Properties predicted by machine learning for real and hypothetical materials (not first-principles results).

P3̄m1 Ag₂F(011̄1) grown on R3̄m GeSb₂Te₄(0001) was studied in ML-r²SCAN+rVV10 (remark: this method failed a lab check), where its work of separation equals 0.62 J/m².

Pm-3m TbHg(110) on I4/mmm Bi2O2Se(101) was studied in ML-r²SCAN+rVV10 (remark: this method failed a lab check), where its work of separation equals 2.13 J/m².

Fm-3m BaO(100) on Fm-3m NdN(100) was studied in ML-r²SCAN+rVV10 (remark: this method failed a lab check), where its work of separation equals 0.68 J/m².

Pnma NaMgF₃(010) grown on P6₃mc AlN(0001)A, fit 3 was studied in ML-r²SCAN+rVV10 (remark: this method failed a lab check), where its work of separation equals 2.05 J/m².

F4̄3m GaP(100) grown on Pm3̄m TiRe(100) was studied in ML-r²SCAN+rVV10 (remark: this method failed a lab check), where its work of separation equals 4.50 J/m².

Within ML-r²SCAN+rVV10, Pnma K₂SO₄(010) grown on Fd3̄m Ge(111) (remark: this method failed a lab check) is found to have a work of separation of 0.55 J/m².

Within ML-r²SCAN+rVV10, Fm-3m Rh(111) on 4H SiC(11-20) (remark: this method failed a lab check) is found to have a work of separation of 3.96 J/m².

P2₁/m HfTe₃(001) grown on R3̄m RbYS₂(0001) was studied in ML-r²SCAN+rVV10 (remark: this method failed a lab check), where its work of separation equals 0.31 J/m².

Within ML-r²SCAN+rVV10, R3̄m Al₄C₃(0001) grown on Fd3̄m NdPt₂(111) (remark: this method failed a lab check) is found to have a work of separation of 2.01 J/m².

Within ML-r²SCAN+rVV10, R3̄m RbLaO₂(0001) grown on Fdd2 PdF₄(110) (remark: this method failed a lab check) is found to have a work of separation of 1.43 J/m².

Within ML-r²SCAN+rVV10, Cmcm HfSi₂(010) grown on Pbca HfO₂(010) (remark: this method failed a lab check) is found to have a work of separation of 2.63 J/m².

Within ML-r²SCAN+rVV10, P-3m1 SrMg2As2(10-11) on Pbca ZnAs(100) (remark: this method failed a lab check) is found to have a work of separation of 0.57 J/m².

Within ML-r²SCAN+rVV10, I4/mcm Nb₅Si₃(110) grown on F4̄3m AlAs(110) (remark: this method failed a lab check) is found to have a work of separation of 2.43 J/m².

Within ML-r²SCAN+rVV10, P4₂/mnm MgF₂(100) grown on P6₃/mmc InSe(0001), fit 2 (remark: this method failed a lab check) is found to have a work of separation of 0.19 J/m².

P2₁/c As₂S₃(010) grown on P6₃/mmc MoTe₂(0001) was studied in ML-r²SCAN+rVV10 (remark: this method failed a lab check), where its work of separation equals 0.28 J/m².

R3̄m RbSmS₂(101̄4) grown on C2/m Al₂O₃(100) was studied in ML-r²SCAN+rVV10 (remark: this method failed a lab check), where its work of separation equals 0.49 J/m².